Values estimated by a neural network for real and hypothetical materials

## sodium tantalum oxide (NaTa₄O₈) (Cm)
ML-r2SCAN results
E_coh with spin-orbit coupling: 6.98 eV per atom

## Rb2TaF6 (I4/mmm)
ML-r2SCAN+rVV10 results
E_coh with spin-orbit coupling: 4.97 eV per atom

## Sc₃Te₂S₂ (C2/m)
ML-r2SCAN+rVV10 results
E_coh with spin-orbit coupling: 5.12 eV per atom

## lanthanum scandium selenide (LaSc₂Se₄) (Cmcm)
ML-r2SCAN+rVV10 results
E_coh with spin-orbit coupling: 5.36 eV per atom

## Ir4AuB2 (Ima2)
ML-r2SCAN results
E_coh with spin-orbit coupling: 6.04 eV per atom

## Na₃SCl₇ (Cm)
ML-r2SCAN+rVV10 results
E_coh with spin-orbit coupling: 2.70 eV per atom

## NaBaLaTeO₆ (F-43m)
ML-r2SCAN results
E_coh with spin-orbit coupling: 5.04 eV per atom

## Sc-Ag-Au compound ScAg₃Au (Cm)
ML-r2SCAN results
E_coh with spin-orbit coupling: 3.62 eV per atom

## Pd-Ni-Pt compound Pd₄NiPt (C2/m)
ML-r2SCAN results
E_coh with spin-orbit coupling: 4.40 eV per atom

## V-Zn-Pt compound V₂Zn₃Pt₄ (C2/m)
ML-r2SCAN results
E_coh with spin-orbit coupling: 4.35 eV per atom

## Rb₇Be₂Tl₃Pd₃F₂₃ (R-3m)
ML-r2SCAN results
E_coh with spin-orbit coupling: 3.87 eV per atom

## Hf6PdNi2 (P-62m)
ML-r2SCAN results
E_coh with spin-orbit coupling: 5.83 eV per atom